Sb₂S₃(101) deposited on Bi₂Te₂S(0001)
functional: ML-r2SCAN+rVV10
remark: this method failed a lab check
ideal work of separation (W_sep): 0.21 J m-2

LaInO3/Sr0.5Ca0.5Hf0.75Sn0.25O3 on Sr0.5Pb0.5ZrO3(001)
functional: an ML model of a dielectric-dependent hybrid + spin-orbit coupling
remark: this method failed a lab check
conduction band offset ΔEc (positive if lower in the first layer): 0.96 eV

RaAg2SnS4 in Ama2
functional: ML-r²SCAN
directionally averaged lattice thermal conductivity κl at 300 K for a monoisotopic composition (Peierls–Boltzmann equation, r2SCAN): 0.54 W/m·K

interface of LaAl₀.₅Y₀.₅O₃ with BiScO₃ (substrate: PbSnO₃(001))
functional: an ML model of a dielectric-dependent hybrid + spin-orbit coupling
remark: this method failed a lab check
conduction band offset ΔEc (positive if lower in the first layer): -2.34 eV

Na4CaS4 in P-1
functional: ML-r2SCAN+U
remark: without LO-TO splitting
maximum zone-center phonon frequency (no LO-TO splitting): 398 cm^-1

RhZnIn in P-62m, (10-10) surface
functional: ML-r²SCAN
meta-GGA (r2SCAN) adsorption energy for *H: -0.39 eV

Ag2P3 in C2/m, interstitial Mg
functional: ML-HSE06
remark: further charges may be stable
ε(+/0) − Ev: 0.97 eV

interface of In₀.₃₁₂₅Ga₀.₆₈₇₅As₀.₄₃₇₅P₀.₁₂₅Sb₀.₄₃₇₅ with In₀.₇₅Al₀.₂₅As₀.₁₂₅P₀.₈₇₅ (substrate: In₀.₆₂₅Al₀.₃₇₅As(001))
functional: ML-HSE06 + spin-orbit coupling
remark: this method failed a lab check
valence band offset ΔEv (positive if lower in the second layer): 0.76 eV

non-crystalline 46.9SiO₂–38.9ZrO₂–14.3Ta₂O₅ (mol%)
functional: ML-r2SCAN+rVV10
remark: a learned potential made the glass
elastic modulus: 83 GPa

Na2LiGaAs2 in Cm, temperature: 300
functional: ML-r²SCAN
directionally averaged lattice thermal conductivity κl at 300 K for a monoisotopic composition (Peierls–Boltzmann equation, r2SCAN): 2.09 W/m·K

GeHfSe₃ in #148, (011̄2) face
functional: ML-r2SCAN+rVV10
VBM depth below vacuum: 5.32 eV

LaGa2 on CdTe(001)
functional: ML-r2SCAN with HSE06 band edges
remark: this method failed a lab check
Schottky barrier height for electrons: 0.05 eV

CdClO₃V in #62, (111) face, from the bulk band edges
functional: ML-r²SCAN
VBM depth below vacuum: 8.31 eV

AgBeCuGeS₄ in #82
functional: ML-r2SCAN+rVV10
estimated band gap: 1.47 eV

Fm-3m RbCl(100) on I4/mmm Sr4As2O(001)
functional: ML-r2SCAN+rVV10
remark: this method failed a lab check
ideal work of separation (W_sep): 0.47 J m-2

Ca₂InO₆Sb in #146
functional: ML-r²SCAN
compression modulus: 144 GPa